Values estimated by a neural network for materials that may not exist (not calculations).

Q: What does an ML model of the study of adsorption in HSE06 (starting from r²SCAN's structures) give for the (01$\bar{1}$2) facet of terbium lanthanum vanadium oxide TbLaV$_2$O$_8$ (R3)?
A: The H adsorption energy (HSE06) is -0.26 eV.